# Properties predicted by machine learning for known or invented materials (not simulated directly)

ML-r2SCAN+rVV10 predicts that LiUSe$_2$F (space group P2$_1$/m) has a formation enthalpy with spin-orbit coupling of -2.19 eV per atom.
ML-r2SCAN predicts that Bi$_4$VO$_9$ (space group P1) has a formation enthalpy with spin-orbit coupling of -1.46 eV per atom.
ML-r2SCAN+rVV10 predicts that CaZnPBr (space group R-3m) has a formation enthalpy with spin-orbit coupling of -1.39 eV per atom.
ML-r2SCAN gives Y$_9$Nb$_4$V$_2$Sn$_9$Rh$_3$ (space group P$\bar{6}$2m) a formation enthalpy with spin-orbit coupling of -0.65 eV per atom.
ML-r2SCAN+U gives Mg$_2$NiTeO$_6$ (space group P2$_1$/c) a formation enthalpy with spin-orbit coupling of -1.95 eV per atom.
ML-r2SCAN predicts that LaAg2BiS4 (space group C2) has a formation enthalpy with spin-orbit coupling of -0.91 eV per atom.
ML-r2SCAN gives Cs$_2$PdF$_5$ (space group P4/mmm) a formation enthalpy with spin-orbit coupling of -2.34 eV per atom.
ML-r2SCAN gives La$_2$SiAl (space group Amm2) a formation enthalpy with spin-orbit coupling of -0.64 eV per atom.
ML-r2SCAN gives Hf2Au2Cu (space group Cmmm) a formation enthalpy with spin-orbit coupling of -0.39 eV per atom.
ML-r2SCAN+rVV10 predicts that Mg$_2$CdSe$_3$ (space group Cc) has a formation enthalpy with spin-orbit coupling of -1.19 eV per atom.
ML-r2SCAN predicts that Sc$_3$Pt$_2$Ga$_4$ (space group C2/m) has a formation enthalpy with spin-orbit coupling of -0.96 eV per atom.
ML-r2SCAN+rVV10 gives Ti7Na5I2O2Re (space group C2/m) a formation enthalpy with spin-orbit coupling of -0.87 eV per atom.